Surrogate-model predictions

ML-HSE06 gives the Be_C-O_i pair in 4H-SiC (remark: shallow levels aren't counted) a ε(+2/+1) referenced to the valence band edge of 0.53 eV.
surrogate HSE06 predicts that a nearest-neighbor pair of a Mn interstitial and Al in place of one Hf atom in HfO2 (Pca21) (remark: shallow levels aren't counted) has a ε(+1/0) above the valence band maximum of 3.24 eV.